We used a machine-learned model to estimate what the named method would give for every value below; these are not calculations or measurements. Some random noise has been added.

ML-r2SCAN+rVV10 film-substrate work of separation (including relaxation, with the impurity remaining on the surface where it is more stable) for NiAl(110)/WSi-ended W5Si3(110) (W5Si3 structure) with an amount of F equivalent to 0.58 ML between film and substrate (remark: this method has passed no lab check, and failed one on pairs that react): 0.63 J/m².
ML-r2SCAN | Sn(100) bonded to rock salt-type NbN(001) with 9.3 H atoms per square nanometre in between (remark: not checked against measurements) | relaxed adhesion energy (work per area to split the interface, minimized over which surface keeps the impurity) | 0.1 J/m²
For Cr(110) on Ta2C(01-11) (anti-CdI2 structure) with Cl at 0.64 monolayer coverage trapped beneath the film (remark: not checked against measurements), ML-r2SCAN gives the relaxed separation energy per unit area as 0.79 J/m2.
The predicted work of separation (relaxed, with the impurity staying on whichever surface gives the lower energy) for the Sn(100)/NbC(001) (rock salt structure) interface after the addition of O at a dose of 8.2e14 cm^-2 (remark: this method has passed no lab check, and failed one on pairs that react), using ML-r2SCAN+rVV10, is 1.04 J/m².
Our ML-r2SCAN+rVV10 estimate of the interfacial work of separation for Cu(001)/TiO2-ended BaTiO3(001) (cubic perovskite structure) with an amount of F equivalent to 1/2 ML between film and substrate (remark: this method failed a lab check: a work of adhesion's change between two substrates) is 1.2 J/m².
According to ML-r2SCAN+rVV10, the relaxed film-substrate work of separation for the Ta(110)/molybdenum disilicide-type WSi2(101) interface after the addition of Mn at 3.1 atoms per nm² (remark: this method has passed no lab check, and failed one on pairs that react) equals 4.6 J/m2.
The table lists the ML-r2SCAN+rVV10 film-substrate work of separation (including relaxation, with the impurity remaining on the surface where it is more stable) for Ni(001) in contact with ilmenite-type MgTiO3(10-14) across an interface containing S at an areal density of 6.7 nm^-2 (remark: this method failed a lab check: a work of adhesion's change between two substrates) as 0.42 J/m².
For the Ag(111)/wolframite-type InTaO4(010) junction incorporating 4.7 atoms of N per square nanometre (remark: not checked against measurements), ML-r2SCAN gives the relaxed adhesion energy (work per area to split the interface, minimized over which surface keeps the impurity) as about 0.0 J/m².
ML-r2SCAN+rVV10 puts the relaxed separation work for the Mo(110)/matlockite-type LaOCl(001) boundary decorated with N at 4.8 atoms per nm² (remark: this method failed a lab check: a work of adhesion's change between two substrates) at about 0.9 J/m².
Within ML-r2SCAN+rVV10, the relaxed film-substrate work of separation for the Ag(111)/YF3(111) (β-YF3 structure) interface with Al at 4.2 atoms per nm² (remark: this method failed a lab check: a work of adhesion's change between two substrates) comes to 0.8 J/m2.
The predicted work of adhesion (energy per area to part the interface into relaxed surfaces, leaving the impurity where the energy is lower) for the interface between W(110) and X1 oxyorthosilicate-type La2SiO5(-101) containing N impurities at 6.9e14 cm⁻² (remark: this method failed a lab check: a work of adhesion's change between two substrates), using ML-r2SCAN+rVV10, is 1.2 J/m².
The ML-r2SCAN+rVV10 number for the relaxed separation work of a film of Cr(110) on rock salt-type TaN(110) with O at 4.9 atoms per nm² at the interface (remark: this method has passed no lab check, and failed one on pairs that react) is 2.4 J/m².
We report the ML-r2SCAN relaxed work of separation for the Al3Sc(111)/anti-CdI2-type Ta2C(0001) stack with N at 11.1 atoms per nm² between the layers (remark: not checked against measurements) as 2.57 J/m2.
For the work of adhesion (energy per area to part the interface into relaxed surfaces, leaving the impurity where the energy is lower) of TiSi(001) (FeB structure) covered first with 7.1 atoms of B per square nanometre and then with Sn(100) (remark: this method has passed no lab check, and failed one on pairs that react), ML-r2SCAN+rVV10 yields 1.5 J/m2.
Based on ML-r2SCAN+rVV10, the relaxed separation energy per unit area for the Mo(110)/V-ended A15-type V3Si(001) stack with B at 4.6 atoms per nm² between the layers (remark: this method has passed no lab check, and failed one on pairs that react) is estimated at 5.1 J/m2.
The ML-r2SCAN+rVV10 number for the relaxed work of separation of CuAu(101) in contact with Nb2C(01-11) (anti-CdI2 structure) across an interface containing P at a coverage of 0.62 ML (remark: this method has passed no lab check, and failed one on pairs that react) is about 1.7 J/m².
